These calculated values have been blurred a little, so none is exact

When Y on Hf's site next to Y on Hf's site in polar orthorhombic HfO2 is calculated with approximate HSE06, the energy released by the reaction Y_Hf(0) + Y_Hf(0) → Y_Hf–Y_Hf(0) is 0.62 eV.